crystal, symmetry, theory, mean sound speed [km/s]
ZnAl2TeS3, P1, ML-r2SCAN+rVV10, 3.14